* CoAlS3 (Pnma): ML-r2SCAN and r2SCAN+rVV10 static dielectric constant ε_0 9
* BiVO4 (I41/amd): ML-r2SCAN static dielectric constant ε_0 54